These calculated values have been blurred a little, so none is exact.

Method: approximate r2SCAN+rVV10 with HSE06 band edges; property: valence band lineup (film measured from the substrate); structure: F-43m ZnS(110) on Fm-3m Mg2Ge(110); value: -2.4 eV.
Approximate r2SCAN+rVV10 with HSE06 band edges valence band lineup (film measured from the substrate) for monoclinic Ta2O5(100) grown on cubic AlAs(110): -3.5 eV.
The approximate r2SCAN+rVV10 with HSE06 band edges prediction for the valence band lineup (film measured from the substrate) of orthorhombic AlTaO4(010) grown on tetragonal HgCdTe2(001) [zincblende (100)] is about -2.0 eV.
The predicted valence band lineup (film measured from the substrate) for orthorhombic Na2PtO2(001) grown on layered LiNbO2(0001), using approximate r2SCAN+rVV10 with HSE06 band edges, is about -1.61 eV.
Here the valence band lineup (film measured from the substrate) for orthorhombic GeAsSe(001) grown on cubic HfO2(110) is given by approximate r2SCAN+rVV10 with HSE06 band edges as about 0.0 eV.
The entry for rhombohedral ZrCl2(0001) grown on SiO2(101) [P4_12_12] records the approximate r2SCAN+rVV10 with HSE06 band edges valence band lineup (film measured from the substrate) as about 4.46 eV.
The approximate r2SCAN+rVV10 with HSE06 band edges prediction for the valence band lineup (film measured from the substrate) of orthorhombic MoO3(100) grown on pyrochlore-type La2Zr2O7(110) is -2.0 eV.
The approximate r2SCAN+rVV10 with HSE06 band edges valence band lineup (film measured from the substrate) for Cmc21 Si2N2O(110) on P63/mmc SrIn2P2(0001) is about -2.41 eV.
For the valence band lineup (film measured from the substrate) for hexagonal WS2(0001) grown on orthorhombic BaPdS2(110), the approximate r2SCAN+rVV10 with HSE06 band edges value is -0.70 eV.
As for tetragonal GeO2(100) grown on orthorhombic InS(010), the valence band lineup (film measured from the substrate) with approximate r2SCAN+rVV10 with HSE06 band edges comes out at -2.05 eV.
The table lists the approximate r2SCAN+rVV10 with HSE06 band edges valence band lineup (film measured from the substrate) for cubic SiC2N4(100) grown on rhombohedral KLuS2(0001) as -3.62 eV.
Here the valence band lineup (film measured from the substrate) for rhombohedral perovskite PrAlO3(0001) grown on hexagonal WS2(0001) (remark: 4f levels left out) is given by approximate r2SCAN+rVV10 with HSE06 band edges as about -2.33 eV.
Here the valence band lineup (film measured from the substrate) for tetragonal BaTe2(112) grown on cubic RbCl(100) is given by approximate r2SCAN+rVV10 with HSE06 band edges as about 4.27 eV.
For tetragonal MgF2(100) grown on rhombohedral ZnCO3(10-14), the valence band lineup (film measured from the substrate) expected from approximate r2SCAN+rVV10 with HSE06 band edges is -3.07 eV.
When orthorhombic BaCO3(101) grown on rhombohedral CaPdF6(01-12) is treated with approximate r2SCAN+rVV10 with HSE06 band edges, the valence band lineup (film measured from the substrate) is about 2.2 eV.
In the case of rhombohedral Al4C3(0001) grown on orthorhombic PdF4(110), the valence band lineup (film measured from the substrate) from approximate r2SCAN+rVV10 with HSE06 band edges is about 1.8 eV.
Estimated valence band lineup (film measured from the substrate) for chalcopyrite-type ZnSnSb2(110) grown on orthorhombic MgTi2O5(001) (approximate r2SCAN+rVV10 with HSE06 band edges): about 3.1 eV.
